Task: estimate the ML-r2SCAN+rVV10 result for Ba2TeO4 (P6).
Answer: bulk modulus B 42.9 GPa

Q: What does ML-r2SCAN give for Ta2Al3CrGa2S3O23 (P212121, #19)?
A: The bulk modulus B is 112 GPa.